Neural-network predictions for known or invented materials (not simulated directly):

At the ML-r2SCAN level, amorphous Sn57Zn33Zr10 oxide (remark: a learned potential made the glass) shows a static dielectric constant of 15. According to ML-r2SCAN+rVV10, glassy La31.9Mg10.1O58 (remark: a learned potential made the glass) has a Young's modulus of 82 GPa. At the ML-r2SCAN level, PdPt3Sc4O14 (space group Pmna) (remark: without LO-TO splitting) shows a highest-frequency Γ mode without LO–TO splitting of 739 cm^-1. At the ML-r2SCAN level, Al6Si2IrRh (space group Pm-3m) shows a plasma frequency of 4.6 eV.